Estimates, from a fitted model

Table. ML-estimated C_44 [GPa].
Nb2MgCa3O9 80
BiAgK2Cl6 7.8
SrYSi3 (I4mm) 48
CaIF 13
TeSi2 24
SnB2Mo5 140
Hg3Fe2Rb3F15 14
KScCl4 7.7
MnClF 17
Ni6Dy3P6C5 75
Ba3N2 7.9
ZnNd2Te2S2 23
Fe0.23Mn0.77 120
NiFeHf 77
Nb3Pd 58
Ta3Ca 31
V5K3S14 11
GaV 100
Co6Ni3AgF19 38
SrGeTe2 19
TiTeS 17
B2GeMo5 160
Zr0.931Mg1.8549Al0.008Fe0.2061 38
Tm2Sb2WO10 57
Tl3AsHg3 8
PbZn0.1Nb0.9O3 49
Al0.288P0.512Co6.32W0.88 130
TiW2O8 29
Rh3Sb7 (Im-3m) 58
Pt0.96Te0.04 64
V4CdAl8 (I4/mmm) 90
Cu2HfCr 76